{"formula": "(Ga,Yb)O_x-inserted amorphous SiO2/HfO2 (inserted cations: 75% Ga, 25% Yb)", "xc": "ML-r2SCAN", "remark": "a learned potential made the glass; this method failed a lab check; the HfO2 is largely crystalline", "ΔVt [V]": 0.040}
{"formula": "amorphous SiO2/HfO2 with an oxide layer of 75% Nb and 25% W", "xc": "ML-r2SCAN", "remark": "a learned potential made the glass; this method failed a lab check; the HfO2 is largely crystalline", "ΔVt [V]": -0.226}
{"formula": "(Ac,Ge)O_x-inserted amorphous SiO2/HfO2 (inserted cations: 50% Ac, 50% Ge)", "xc": "ML-r2SCAN", "remark": "a learned potential made the glass; this method failed a lab check; the HfO2 is largely crystalline", "ΔVt [V]": -0.412}
{"formula": "(Lu,W)O_x-inserted amorphous SiO2/HfO2 (inserted cations: 75% Lu, 25% W)", "xc": "ML-r2SCAN", "remark": "a learned potential made the glass; this method failed a lab check; the HfO2 is largely crystalline", "ΔVt [V]": -0.121}
{"formula": "amorphous SiO2/HfO2 with an oxide layer of 75% Gd and 25% Na", "xc": "ML-r2SCAN", "remark": "a learned potential made the glass; this method failed a lab check; the HfO2 is largely crystalline", "ΔVt [V]": -0.849}
{"formula": "(Li,Nb)O_x-inserted amorphous SiO2/HfO2 (inserted cations: 75% Li, 25% Nb)", "xc": "ML-r2SCAN", "remark": "a learned potential made the glass; this method failed a lab check; the HfO2 is largely crystalline", "ΔVt [V]": -0.805}
{"formula": "(Ti,Gd)O_x-inserted amorphous SiO2/HfO2 (inserted cations: 75% Ti, 25% Gd)", "xc": "ML-r2SCAN", "remark": "a learned potential made the glass; this method failed a lab check; the HfO2 is largely crystalline", "ΔVt [V]": -0.142}
{"formula": "(Ba,Zr)O_x-inserted amorphous SiO2/HfO2 (inserted cations: 50% Ba, 50% Zr)", "xc": "ML-r2SCAN", "remark": "a learned potential made the glass; this method failed a lab check; the HfO2 is largely crystalline", "ΔVt [V]": -0.860}
{"formula": "(In,B)O_x-inserted amorphous SiO2/HfO2 (inserted cations: 75% In, 25% B)", "xc": "ML-r2SCAN", "remark": "a learned potential made the glass; this method failed a lab check; the HfO2 is largely crystalline", "ΔVt [V]": -0.133}
{"formula": "(Ba,Rb)O_x-inserted amorphous SiO2/HfO2 (inserted cations: 75% Ba, 25% Rb)", "xc": "ML-r2SCAN", "remark": "a learned potential made the glass; this method failed a lab check; the HfO2 is largely crystalline", "ΔVt [V]": -1.555}
{"formula": "amorphous SiO2/HfO2 with an oxide layer of 75% Mo and 25% Nd", "xc": "ML-r2SCAN", "remark": "a learned potential made the glass; this method failed a lab check; the HfO2 is largely crystalline", "ΔVt [V]": -0.337}